Estimates for ideal, clean interfaces

Task: estimate the ML-r2SCAN+rVV10 result for I4/mmm Hf3Te2(001) on P63/mmc Ti2GaC(0001).
Answer: interfacial work of separation 2.29 J m⁻²